A15 W, dilute S impurity | ML-r²SCAN | solution energy relative to the elemental solute 2.31 eV